Learned estimates of DFT results for possibly hypothetical materials

In0.3125Ga0.6875As0.4375P0.5625/In0.5625Al0.4375P on GaP(110)
functional: ML-HSE06+SOC
remark: this method failed a lab check
valence band offset of In$_{0.3125}$Ga$_{0.6875}$As$_{0.4375}$P$_{0.5625}$ with respect to In$_{0.5625}$Al$_{0.4375}$P: 0.51 eV

GaAs/Zn0.4375Cd0.5625S0.4375Se0.5625 on Si0.75Ge0.25(001)
functional: ML-HSE06+SOC
remark: this method failed a lab check
valence band offset of GaAs with respect to Zn$_{0.4375}$Cd$_{0.5625}$S$_{0.4375}$Se$_{0.5625}$: 1.02 eV

In$_{0.5}$Al$_{0.125}$Ga$_{0.375}$As–In$_x$Ga$_{1-x}$Sb (x = 0.5625) heterointerface, coherently strained to (001)-oriented InAs
functional: ML-HSE06+SOC
remark: this method failed a lab check
valence band offset of In$_{0.5}$Al$_{0.125}$Ga$_{0.375}$As with respect to In$_{0.5625}$Ga$_{0.4375}$Sb: -0.71 eV

Ge$_{1-x}$Sn$_x$ (x = 0.125)–Si$_{0.875}$Ge$_{0.09375}$Sn$_{0.03125}$ heterointerface, coherently strained to (001)-oriented Si$_{0.75}$Ge$_{0.25}$
functional: ML-HSE06+SOC
remark: this method failed a lab check
valence band offset of Ge$_{0.875}$Sn$_{0.125}$ with respect to Si$_{0.875}$Ge$_{0.09375}$Sn$_{0.03125}$: 1.07 eV

Zn$_{0.625}$Mg$_{0.375}$S$_{0.875}$Te$_{0.125}$–Cd$_x$Mg$_{1-x}$S (x = 0.125) heterointerface, coherently strained to (110)-oriented InP
functional: ML-HSE06+SOC
remark: this method failed a lab check
valence band offset of Zn$_{0.625}$Mg$_{0.375}$S$_{0.875}$Te$_{0.125}$ with respect to Cd$_{0.125}$Mg$_{0.875}$S: 1.10 eV

Hg$_{0.3125}$Zn$_{0.4375}$Cd$_{0.25}$Se$_{0.625}$Te$_{0.375}$–GaAs$_{1-x}$Sb$_x$ (x = 0.8125) heterointerface, coherently strained to (001)-oriented GaSb
functional: ML-HSE06+SOC
remark: this method failed a lab check
valence band offset of Hg$_{0.3125}$Zn$_{0.4375}$Cd$_{0.25}$Se$_{0.625}$Te$_{0.375}$ with respect to GaAs$_{0.1875}$Sb$_{0.8125}$: -0.74 eV

In$_{0.6875}$Ga$_{0.3125}$As$_{0.75}$P$_{0.25}$–Hg$_{0.5625}$Zn$_{0.4375}$S$_{0.8125}$Te$_{0.1875}$ heterointerface, coherently strained to (001)-oriented In$_{0.9375}$Ga$_{0.0625}$P
functional: ML-HSE06+SOC
remark: this method failed a lab check
valence band offset of In$_{0.6875}$Ga$_{0.3125}$As$_{0.75}$P$_{0.25}$ with respect to Hg$_{0.5625}$Zn$_{0.4375}$S$_{0.8125}$Te$_{0.1875}$: 0.42 eV

In0.125Al0.375Ga0.5N/ZnO on ZnO(10−10)
functional: ML-HSE06+SOC
remark: this method failed a lab check
valence band offset of In$_{0.125}$Al$_{0.375}$Ga$_{0.5}$N with respect to ZnO: -0.17 eV

Al0.6875Ga0.3125Sb/In0.4375Al0.5625As0.5Sb0.5 on GaSb(001)
functional: ML-HSE06+SOC
remark: this method failed a lab check
valence band offset of Al$_{0.6875}$Ga$_{0.3125}$Sb with respect to In$_{0.4375}$Al$_{0.5625}$As$_{0.5}$Sb$_{0.5}$: 0.24 eV

In$_{0.5}$Al$_{0.3125}$Ga$_{0.1875}$As–Al$_{0.9375}$Ga$_{0.0625}$As$_{0.4375}$Sb$_{0.5625}$ heterointerface, coherently strained to (001)-oriented In$_{0.8125}$Ga$_{0.1875}$P
functional: ML-HSE06+SOC
remark: this method failed a lab check
valence band offset of In$_{0.5}$Al$_{0.3125}$Ga$_{0.1875}$As with respect to Al$_{0.9375}$Ga$_{0.0625}$As$_{0.4375}$Sb$_{0.5625}$: -0.30 eV

In$_x$Al$_{1-x}$N (x = 0.3125)–Al$_x$Ga$_{1-x}$N (x = 0.25) heterointerface, coherently strained to (0001)-oriented GaN
functional: ML-HSE06+SOC
remark: this method failed a lab check
valence band offset of In$_{0.3125}$Al$_{0.6875}$N with respect to Al$_{0.25}$Ga$_{0.75}$N: 0.17 eV

In0.1875Ga0.8125As/Al0.9375Ga0.0625P on GaAs(110)
functional: ML-HSE06+SOC
remark: this method failed a lab check
valence band offset of In$_{0.1875}$Ga$_{0.8125}$As with respect to Al$_{0.9375}$Ga$_{0.0625}$P: 0.99 eV

In$_{0.25}$Al$_{0.125}$Ga$_{0.625}$As–Al$_x$Ga$_{1-x}$As (x = 0.1875) heterointerface, coherently strained to (001)-oriented GaAs
functional: ML-HSE06+SOC
remark: this method failed a lab check
valence band offset of In$_{0.25}$Al$_{0.125}$Ga$_{0.625}$As with respect to Al$_{0.1875}$Ga$_{0.8125}$As: 0.14 eV

Al$_x$Ga$_{1-x}$As (x = 0.0625)–AlAs$_{1-x}$Sb$_x$ (x = 0.125) heterointerface, coherently strained to (001)-oriented InP
functional: ML-HSE06+SOC
remark: this method failed a lab check
valence band offset of Al$_{0.0625}$Ga$_{0.9375}$As with respect to AlAs$_{0.875}$Sb$_{0.125}$: 0.40 eV

In0.75Ga0.25As/In0.875Ga0.125As0.5Sb0.5 on In0.875Al0.125As(001)
functional: ML-HSE06+SOC
remark: this method failed a lab check
valence band offset of In$_{0.75}$Ga$_{0.25}$As with respect to In$_{0.875}$Ga$_{0.125}$As$_{0.5}$Sb$_{0.5}$: -0.50 eV

In0.8125Ga0.1875As0.1875P0.8125/Al0.75Ga0.25As0.4375Sb0.5625 on InP(001)
functional: ML-HSE06+SOC
remark: this method failed a lab check
valence band offset of In$_{0.8125}$Ga$_{0.1875}$As$_{0.1875}$P$_{0.8125}$ with respect to Al$_{0.75}$Ga$_{0.25}$As$_{0.4375}$Sb$_{0.5625}$: -0.46 eV

In$_{0.625}$Ga$_{0.375}$As$_{0.9375}$Sb$_{0.0625}$–In$_x$Al$_{1-x}$As (x = 0.8125) heterointerface, coherently strained to (001)-oriented GaP
functional: ML-HSE06+SOC
remark: this method failed a lab check
valence band offset of In$_{0.625}$Ga$_{0.375}$As$_{0.9375}$Sb$_{0.0625}$ with respect to In$_{0.8125}$Al$_{0.1875}$As: 0.18 eV

Zn$_x$Mg$_{1-x}$S (x = 0.0625)–Al$_{0.3125}$Ga$_{0.6875}$P$_{0.625}$Sb$_{0.375}$ heterointerface, coherently strained to (110)-oriented Si$_{0.75}$Ge$_{0.25}$
functional: ML-HSE06+SOC
remark: this method failed a lab check
valence band offset of Zn$_{0.0625}$Mg$_{0.9375}$S with respect to Al$_{0.3125}$Ga$_{0.6875}$P$_{0.625}$Sb$_{0.375}$: -2.49 eV

In$_{0.1875}$Al$_{0.8125}$As$_{0.0625}$P$_{0.9375}$–In$_{0.4375}$Al$_{0.5625}$As$_{0.1875}$P$_{0.8125}$ heterointerface, coherently strained to (001)-oriented GaAs
functional: ML-HSE06+SOC
remark: this method failed a lab check
valence band offset of In$_{0.1875}$Al$_{0.8125}$As$_{0.0625}$P$_{0.9375}$ with respect to In$_{0.4375}$Al$_{0.5625}$As$_{0.1875}$P$_{0.8125}$: -0.14 eV

Zn$_x$Cd$_{1-x}$Se (x = 0.4375)–MgS$_{1-x}$Se$_x$ (x = 0.3125) heterointerface, coherently strained to (001)-oriented ZnS$_{0.875}$Se$_{0.125}$
functional: ML-HSE06+SOC
remark: this method failed a lab check
valence band offset of Zn$_{0.4375}$Cd$_{0.5625}$Se with respect to MgS$_{0.6875}$Se$_{0.3125}$: 1.29 eV

In0.4375Ga0.5625P/GaAs0.4375P0.5625 on GaAs(001)
functional: ML-HSE06+SOC
remark: this method failed a lab check
valence band offset of In$_{0.4375}$Ga$_{0.5625}$P with respect to GaAs$_{0.4375}$P$_{0.5625}$: -0.30 eV

Si$_{1-x}$Ge$_x$ (x = 0.84375)–In$_{0.6875}$Ga$_{0.3125}$As$_{0.25}$P$_{0.75}$ heterointerface, coherently strained to (001)-oriented InP
functional: ML-HSE06+SOC
remark: this method failed a lab check
valence band offset of Si$_{0.15625}$Ge$_{0.84375}$ with respect to In$_{0.6875}$Ga$_{0.3125}$As$_{0.25}$P$_{0.75}$: 0.80 eV

In0.5Ga0.5P/InAs0.6875P0.3125 on In0.375Al0.625As(001)
functional: ML-HSE06+SOC
remark: this method failed a lab check
valence band offset of In$_{0.5}$Ga$_{0.5}$P with respect to InAs$_{0.6875}$P$_{0.3125}$: -0.36 eV

In$_{0.625}$Al$_{0.375}$As$_{0.9375}$Sb$_{0.0625}$–Hg$_{0.25}$Cd$_{0.1875}$Mg$_{0.5625}$S$_{0.75}$Te$_{0.25}$ heterointerface, coherently strained to (001)-oriented InP
functional: ML-HSE06+SOC
remark: this method failed a lab check
valence band offset of In$_{0.625}$Al$_{0.375}$As$_{0.9375}$Sb$_{0.0625}$ with respect to Hg$_{0.25}$Cd$_{0.1875}$Mg$_{0.5625}$S$_{0.75}$Te$_{0.25}$: 0.80 eV

In$_x$Al$_{1-x}$As (x = 0.625)–Al$_{0.1875}$Ga$_{0.8125}$As$_{0.3125}$Sb$_{0.6875}$ heterointerface, coherently strained to (110)-oriented InP
functional: ML-HSE06+SOC
remark: this method failed a lab check
valence band offset of In$_{0.625}$Al$_{0.375}$As with respect to Al$_{0.1875}$Ga$_{0.8125}$As$_{0.3125}$Sb$_{0.6875}$: -0.68 eV

Si–Si$_{0.15625}$Ge$_{0.71875}$Sn$_{0.125}$ heterointerface, coherently strained to (001)-oriented Zn$_{0.0625}$Cd$_{0.9375}$S
functional: ML-HSE06+SOC
remark: this method failed a lab check
valence band offset of Si with respect to Si$_{0.15625}$Ge$_{0.71875}$Sn$_{0.125}$: -0.50 eV

Si$_{0.625}$Ge$_{0.25}$Sn$_{0.125}$–Si$_{1-x}$Ge$_x$ (x = 0.875) heterointerface, coherently strained to (001)-oriented GaAs
functional: ML-HSE06+SOC
remark: this method failed a lab check
valence band offset of Si$_{0.625}$Ge$_{0.25}$Sn$_{0.125}$ with respect to Si$_{0.125}$Ge$_{0.875}$: -0.22 eV

In$_{0.1875}$Ga$_{0.8125}$As$_{0.75}$Sb$_{0.25}$–Zn$_x$Mg$_{1-x}$Se (x = 0.1875) heterointerface, coherently strained to (001)-oriented In$_{0.25}$Ga$_{0.75}$As
functional: ML-HSE06+SOC
remark: this method failed a lab check
valence band offset of In$_{0.1875}$Ga$_{0.8125}$As$_{0.75}$Sb$_{0.25}$ with respect to Zn$_{0.1875}$Mg$_{0.8125}$Se: 1.97 eV

AlAs–In$_{0.5625}$Al$_{0.1875}$Ga$_{0.25}$As heterointerface, coherently strained to (110)-oriented InP
functional: ML-HSE06+SOC
remark: this method failed a lab check
valence band offset of AlAs with respect to In$_{0.5625}$Al$_{0.1875}$Ga$_{0.25}$As: -0.32 eV

In0.1875Al0.5Ga0.3125P/In0.3125Ga0.6875P on GaP0.8125Sb0.1875(110)
functional: ML-HSE06+SOC
remark: this method failed a lab check
valence band offset of In$_{0.1875}$Al$_{0.5}$Ga$_{0.3125}$P with respect to In$_{0.3125}$Ga$_{0.6875}$P: -0.30 eV

In$_x$Al$_{1-x}$P (x = 0.0625)–Al$_x$Ga$_{1-x}$P (x = 0.375) heterointerface, coherently strained to (110)-oriented GaAs
functional: ML-HSE06+SOC
remark: this method failed a lab check
valence band offset of In$_{0.0625}$Al$_{0.9375}$P with respect to Al$_{0.375}$Ga$_{0.625}$P: -0.34 eV

In$_x$Ga$_{1-x}$N (x = 0.25)–In$_x$Al$_{1-x}$N (x = 0.125) heterointerface, coherently strained to (0001)-oriented In$_{0.125}$Ga$_{0.875}$N
functional: ML-HSE06+SOC
remark: this method failed a lab check
valence band offset of In$_{0.25}$Ga$_{0.75}$N with respect to In$_{0.125}$Al$_{0.875}$N: 0.58 eV